Estimates, from a fitted model

# ML-estimated band-gap energy [electron-volts]
KC₈Br₃N₆ (Pm-3m) | 4.60
CsPrZnSe3 | 2.52
CsAl₅S₆ (cesium aluminum sulfide) | 3.17
Cu₀.₉Tl₁.₁ZnSnS₄ | 1.56
NbNaS₂O₇ | 3.52
AlGa₃N₃.₉₂Ge₀.₀₈ (P-43m) | 3.55
La2Mn2O7 | 1.72
Ca₄As₂Se (I-42d) | 1.71
LaCuTe₀.₉₄Ir₀.₀₆O | 2.13
BiCl₀.₂Br₀.₈ | 0.38
Zn₃Sb₂O₆ | 3.31
K₀.₉Cu₀.₁NaSe (potassium copper sodium selenide) | 2.49
SmAgSe3 | 1.02
Rb₂PtN₂ (rubidium platinum nitride) | 1.18
NiC₄SN₄ | 3.79
CeCdGeS4 (Ama2) | 2.28
NaCdC₃S₃N₃ | 3.88
Be₃V₂H₄O₁₀ | 3.57
CsSb(CrO₄)₂ | 1.89
InHg₄As₃.₈₇Br₂.₁₃ | 1.50
BaBiBrO₂ | 3.48
Mg2SrO3 | 6.28
ZnCr₂Se₃.₈₈S₀.₁₂ (Fd-3m) | 1.32
PbAl6Te10 | 1.69